Machine-learning estimates, not calculations

formula, theory, remark, result
SrO(100) (Fm-3m) on top of InTaO4(110) (P2/c), ML-estimated r²SCAN+rVV10, -, ideal work of separation (W_sep) 1 J/m2
Co2MnGa(110) (Fm-3m) on top of FePd(101) (P4/mmm), ML-estimated r²SCAN+rVV10, -, ideal work of separation (W_sep) 3.93 J/m2
C(0001) (P63/mmc) on top of CaTe(100) (Fm-3m), ML-estimated r²SCAN+rVV10, this method failed a lab check: work of separation, ideal work of separation (W_sep) 0.23 J/m2
TaN(10-10) (P-6m2) on top of NbO(100) (Pm-3m), ML-estimated r²SCAN+rVV10, -, ideal work of separation (W_sep) 4.88 J/m2
RuAl(110) in contact with lithium niobate-structured LiTaO3(11−20), ML-estimated r²SCAN+rVV10, this method failed a lab check: a work of adhesion's change between two substrates, separation work 1.95 J/m2
Fm-3m LaMg3(100) on Cmc21 K2S3(010), ML-estimated r²SCAN+rVV10, this method failed a lab check: work of separation, ideal work of separation (W_sep) 2.78 J/m2
BeSe(110) (F-43m) on top of CdTe(110) (F-43m), ML-estimated r²SCAN+rVV10, -, ideal work of separation (W_sep) 0.23 J/m2
Re(10-10) (P63/mmc) on top of PtSb(10-10) (P63/mmc), ML-estimated r²SCAN+rVV10, -, ideal work of separation (W_sep) 2.68 J/m2